Surrogate-model predictions

compound	theory	remark	W_sep [J/m^2]
PtGe2(110) [Pnnm] on a CaHCl(001) [P4/nmm] substrate	surrogate r²SCAN+rVV10	this method failed a lab check: work of separation	0.2
Im-3m Nb(110) on P63mc ZnO(11-20)	surrogate r²SCAN+rVV10	this method failed a lab check: work of separation	2.8
Pm-3m TaIr3(110) on F-43m AlAs(110)	surrogate r²SCAN+rVV10	this method failed a lab check: work of separation	3.7
SrTe(100) [Fm-3m] on a Si(111) [Fd-3m] substrate	surrogate r²SCAN+rVV10	-	0.9
Sc(0001)/CrB-type TaB(111) interface	surrogate r²SCAN+rVV10	this method has passed no lab check, and failed one on pairs that react	4.1
TiW(111) [Fd-3m] [bcc (111)] on a CuTe(001) [Pmmn] substrate	surrogate r²SCAN+rVV10	-	2.5
Ta2B(211) [I4/mcm] on a CaSe(100) [Fm-3m] substrate	surrogate r²SCAN+rVV10	this method failed a lab check: work of separation	1.4
LaCuO3(01-12) [R-3c] on a Sb2S3(100) [Pnma] substrate	surrogate r²SCAN+rVV10	this method failed a lab check: work of separation	0.8
TbAs(100) [Fm-3m] on an In(110) [I4/mmm] substrate	surrogate r²SCAN+rVV10	-	0.8
PdCoO2(01-12) [R-3m] on an YNi2(110) [Fd-3m] substrate	surrogate r²SCAN+rVV10	-	3.1
Sr(111) on TaSi2(10−11) (C40 structure)	surrogate r²SCAN+rVV10	this method has passed no lab check, and failed one on pairs that react	2
KErS2(10-14) [R-3m] on a GeTe(11-20) [R3m] substrate	surrogate r²SCAN+rVV10	-	0.5
NbN(100) [Fm-3m] on a Rh(111) [Fm-3m] substrate	surrogate r²SCAN+rVV10	-	3.9
Ca2AsI(0001) [R-3m] on a Cu3PSe4(010) [Pmn2_1] substrate	surrogate r²SCAN+rVV10	-	0.2
Y(0001) on YPO4(100) (zircon structure)	surrogate r²SCAN+rVV10	this method failed a lab check: a work of adhesion's change between two substrates	1.3
SrZnO2(100) [Pnma] on an YOF(0001) [R-3m] substrate	surrogate r²SCAN+rVV10	-	0.4
Hf(0001)/scheelite-type BaWO4(001) interface	surrogate r²SCAN+rVV10	this method failed a lab check: a work of adhesion's change between two substrates	2
Cu(001)/orthorhombic perovskite-type CaSnO3(001) interface	surrogate r²SCAN+rVV10	this method failed a lab check: a work of adhesion's change between two substrates	1.5
Nb3Au(100) [Pm-3n] on a Bi(01-12) [R-3m] substrate	surrogate r²SCAN+rVV10	-	2.4
Au(111)/ZrO2(−111) (baddeleyite type) interface	surrogate r²SCAN+rVV10	this method failed a lab check: a work of adhesion's change between two substrates	0.8
Pb(001) on Ta2B(101) (CuAl2 structure)	surrogate r²SCAN+rVV10	this method has passed no lab check, and failed one on pairs that react	2.2
TiSe(10-10) [P6_3/mmc] on an YCu5(10-10) [P6/mmm] substrate	surrogate r²SCAN+rVV10	-	1.7
YSi(001) [Cmcm] on a Fe3Al(100) [Fm-3m] substrate	surrogate r²SCAN+rVV10	-	2.7
P4/nmm LaOF(100) on Pnma SrZrO3(010)	surrogate r²SCAN+rVV10	-	1.4
Fm-3m Rh(100) on Pnma YScO3(100)	surrogate r²SCAN+rVV10	this method failed a lab check: work of separation	1.9
Ta2Ni(101) [I4/mcm] on a CuAl2(101) [I4/mcm] substrate	surrogate r²SCAN+rVV10	-	4.8
Nb3Au(100) [Pm-3n] on a Nb(100) [Im-3m] substrate	surrogate r²SCAN+rVV10	-	4.4
TiSi(110) [Pnma] on an Ag(110) [Fm-3m] substrate	surrogate r²SCAN+rVV10	-	2.1
Fm-3m Cu(110) on P4/mbm Hf3Si2(110)	surrogate r²SCAN+rVV10	-	4.1
C2/m Pt3Si(10-1) on Cmce CoGe2(201)	surrogate r²SCAN+rVV10	-	2.6
Pd(111) [Fm-3m] on a Ba2HfS4(001) [I4/mmm] substrate	surrogate r²SCAN+rVV10	this method failed a lab check: work of separation	1.5
PtSi(100) [Pnma] on a CoSi(100) [P2_13] substrate	surrogate r²SCAN+rVV10	-	3